The following values are all machine-learning estimates of the named functional's results, rather than calculations or measurements. Some random noise has been added.

For Pd(001) on ZnO(10-10) (wurtzite structure) with 3.6 atoms/nm² of Cl trapped beneath the film (remark: this method failed a lab check: a work of adhesion's change between two substrates), the ML-predicted r2SCAN+rVV10 relaxed film-substrate work of separation is 0.51 J/m².
Checked the ML-predicted r2SCAN+rVV10 relaxed separation work for Ag(001) in contact with SrMoO3(110) (cubic perovskite structure) across an interface containing 2.3e14 atoms/cm² of B (remark: this method has passed no lab check, and failed one on pairs that react) and got about 1.11 J/m².
The value we adopt for the ML-predicted HSE06 neutral-state binding energy of substitutional Hf on the Ge site immediately neighbouring Nb substituting for Ge in SiGe (F-43m) is 0.6 eV.
When the CuAu(101)/YOF(0001) (rhombohedral oxyfluoride structure) stack with 8.1 atoms/nm² of Mn between the layers (remark: this method failed a lab check: a work of adhesion's change between two substrates) is treated with ML-predicted r2SCAN+rVV10, the relaxed work of separation is 0.5 J/m2.
When a single Se atom replacing N and Mo at an interstitial site on neighbouring sites in BN (P63/mmc) is treated with ML-predicted HSE06, the neutral-state binding energy is about 0.61 eV.
